Properties predicted by machine learning for possibly hypothetical materials (not simulated directly):

ML-hybrid DFT (HSE06) run on Sr₂Ca₃O₂N₂ [R-3m] finished: static dielectric constant ε0 = 22.7
ML-DFT (r2SCAN) run on TiK₂Sb₂Se₆ [C2/m] finished: static dielectric constant ε0 = 73